Estimates, from a fitted model

# ML-estimated melting temperature [K]; ML-estimated formation enthalpy [eV/atom]; ML-estimated linear expansion coefficient [10⁻⁶ K⁻¹]
KTl | 659 -0.21 41
hexagonal Hf0.1Zr0.9Br3.23 (space group No. 193) | 821 -1.61 27
Br18Cl3CrK9Nd3 | 868 -2.00 31
Ca4SrTe14Y6 | 1679 -1.72 13
SbSn2 | 576 -0.07 18
tetragonal RhW2 (space group No. 139) | 2507 -0.03 6.7
hexagonal I3KNi (space group No. 194) | 851 -0.84 31
CsTe2 | 876 -0.70 31
GdPd2 | 1701 -0.86 12
As2InK3 | 991 -0.56 27
F12InSc3 | 1520 -3.88 0.0
Al3BiCl6I6 | 528 -1.13 26
orthorhombic Cl3OTa (space group No. 33) | 621 -1.94 23
Ge4Li2S9 | 909 -0.71 13
Br6C6 | 574 0.10 37
Br9PrRb3Yb | 979 -2.14 26
B2Br9La | 484 -1.20 27
In4La | 1116 -0.44 17
Ag4BaSe3 | 1260 -0.68 21
GeSb2Zn | 770 -0.08 7.6
SrPt | 1750 -0.76 15
BaK2S2 | 1459 -1.75 23
Co2Te | 1246 -0.07 15
Gd3Ti | 1394 -0.07 11
Mn3Nb5 | 1949 -0.08 8
CaI3Na | 770 -1.70 35
Sb2Ir4O13 | 1665 -1.07 4.5
BS3Sc | 1342 -1.33 9
Cd0.93Zn0.07O | 1513 -1.36 13
Ag4O15Si2V2Zn4 | 1178 -1.88 6.8
AlCa3F6 | 1421 -3.86 17
Na3Ga2Nb3O12 | 1497 -2.60 12